Estimated by a model fitted to DFT

β-Ga2O3 in C2/m, Mn on Ga's site next to Te on O's site; ML-estimated HSE06 (remark: shallow levels aren't counted); acceptor ionization energy (0/-): 3 eV
monoclinic HfO2 in P21/c, No. 14, Te_O–Ti_Hf pair; surrogate HSE06 (remark: shallow levels aren't counted); ε(-/2-) − Ev: 5.24 eV